Rough figures, taken from calculations and perturbed at random

bixbyite Y2O3, O monovacancy as a nearest neighbour of Al substituting for Y; approximate HSE06; (0/-1) level measured from the valence band maximum: 5.25 eV
zinc-blende ZnTe, substitutional Cl on the Te site adjacent to one Cl atom in place of a host Te atom; approximate HSE06 (remark: the host may rearrange around Cl_Te–Cl_Te(0)); transition level above valence band (+2/0): 1.23 eV
monoclinic ZrO2 in P21/c, V_O-V_O pair; approximate HSE06; charge transition level (+4/+3) below the conduction band minimum: 2.48 eV
zinc-blende GaAs, Ga on As's site next to Sn on Ga's site; approximate HSE06 (remark: Ga_As–Sn_Ga(0) can rearrange into a lower defect; Ga_As–Sn_Ga(-1) can rearrange into a lower defect); 0/-1 level relative to the VBM: 0.22 eV
germanium, nearest-neighbor pair of Si at a Ge site and a N_Ge substitution; approximate HSE06; ε(0/-1) measured down from the conduction band edge: 0.47 eV
wurtzite AlN, N at an interstitial site as a nearest neighbour of N at an interstitial site; approximate HSE06; energy of the +2/+1 transition below the conduction band bottom: 3.37 eV
crystalline InGaZnO4, with Ga and Zn ordered in rows, 1NN complex of a single Al atom replacing Ga with N occupying one O site; approximate HSE06 (remark: Al_Ga–N_O(+4) has rearranged away from the named sites; Al_Ga–N_O(+4) may not be converged); transition level above valence band (+4/+2): 1.47 eV
NiSi2 in Fm-3m, vacancy-mediated Ga diffusion, fluorite-type, on Ni's site, paired with a vacancy of Ni; approximate r2SCAN (remark: In r2SCAN the search met a form with two or more host atoms on other elements' sites, 3.3 eV under the path's top; The r2SCAN search in 96 sites also met a path whose top is at only about 3.0 eV); rate-limiting migration barrier (in all three dimensions): 3.64 eV
α-Al2O3, nearest-neighbor pair of a Zn_Al substitution and Ca at an Al site; approximate HSE06 (remark: the host may rearrange around Ca_Al–Zn_Al(+1)); binding energy associated with Ca_Al(+1) + Zn_Al(0) → Ca_Al–Zn_Al(+1): 0.97 eV
wurtzite GaN in P63mc, complex of cadmium substituting for gallium and substitutional cadmium on the gallium sublattice; approximate HSE06; binding energy (positive if they attract) (Cd_Ga(0) + Cd_Ga(0) → Cd_Ga–Cd_Ga(0)): 0.21 eV
In0.5Ga0.5As, with In and Ga in alternate (001) planes (the real alloy is mostly random), interstitially diffusing N [0], unpaired electrons: 1; approximate r2SCAN (remark: In r2SCAN, at the highest saddle, a mostly filled level lies 0.45 eV above the host's conduction edge, so with that method's gap the defect may not hold this charge there); migration enthalpy (within the (0 0 1) plane): 0.62 eV
La2O3 in P-3m1, mobile interstitial P in the +5 charge state, hexagonal; approximate r2SCAN (remark: The lowest form's or the saddle's largest moves, in the smaller cell and then in HSE06, add up to over 0.8 Å, so HSE06's value is less sure); migration barrier (within the (0 0 1) plane): 2.99 eV